According to ML-r2SCAN+rVV10 with HSE06 band edges, a film of cubic SrF2 (110) on tetragonal MgH2 (110) has a valence offset (film less substrate) of -3.82 eV.
At the ML-r2SCAN+rVV10 with HSE06 band edges level, a film of hexagonal BeO (10-10) on cubic AlAs (100) shows a valence offset (film less substrate) of -4.25 eV.
At the ML-r2SCAN+rVV10 with HSE06 band edges level, R-3m RbLuO2(10-14) on Fd-3m Ge(110), fit 2 shows a valence offset (film less substrate) of -2.46 eV.
At the ML-r2SCAN+rVV10 with HSE06 band edges level, a film of orthorhombic perovskite NaMgF3 (001) on cubic BeSe (110) shows a valence offset (film less substrate) of -5.86 eV.
At the ML-r2SCAN+rVV10 with HSE06 band edges level, Fm-3m Na2S(111) on C2/c Y2GeO5(20-1) shows a valence offset (film less substrate) of 1.74 eV.
At the ML-r2SCAN+rVV10 with HSE06 band edges level, a film of cubic InAs (110) on tetragonal Ga2AsP (100) [zincblende (110)] shows a valence offset (film less substrate) of 0.03 eV.
At the ML-r2SCAN+rVV10 with HSE06 band edges level, a film of cubic C (110) on hexagonal InGaO3 (10-12) shows a valence offset (film less substrate) of 1.76 eV.
According to ML-r2SCAN+rVV10 with HSE06 band edges, a film of orthorhombic BeSiN2 (010) on cubic FeS2 (100) has a valence offset (film less substrate) of -1.02 eV.
At the ML-r2SCAN+rVV10 with HSE06 band edges level, a film of tetragonal ThOSe (001) on orthorhombic Rh2S3 (100) shows a valence offset (film less substrate) of -0.69 eV.
According to ML-r2SCAN+rVV10 with HSE06 band edges, a film of cubic Rb2PtCl6 (111) on cubic Si (111), fit 2 has a valence offset (film less substrate) of -1.40 eV.
At the ML-r2SCAN+rVV10 with HSE06 band edges level, a film of tetragonal MnF2 (100) on orthorhombic Sr2PdO3 (001), fit 2 shows a valence offset (film less substrate) of -1.97 eV.
At the ML-r2SCAN+rVV10 with HSE06 band edges level, Fm-3m SrS(100) on I41/a BaWO4(101) shows a valence offset (film less substrate) of 2.70 eV.
According to ML-r2SCAN+rVV10 with HSE06 band edges, a film of orthorhombic Sc2Se3 (001) on monoclinic La2Si2O7 (001) has a valence offset (film less substrate) of 2.88 eV.
At the ML-r2SCAN+rVV10 with HSE06 band edges level, I4/mmm Ca4As2O(001) on P-4m2 AlGaAs2(100) [zincblende (110)] shows a valence offset (film less substrate) of -0.07 eV.
According to ML-r2SCAN+rVV10 with HSE06 band edges, a film of cubic BaO (100) on cubic PbTe (110), fit 2 has a valence offset (film less substrate) of -1.04 eV.
At the ML-r2SCAN+rVV10 with HSE06 band edges level, a film of rhombohedral KPrO2 (0001) on orthorhombic Sr2Ta2O7 (010) (remark: 4f levels left out) shows a valence offset (film less substrate) of 3.02 eV.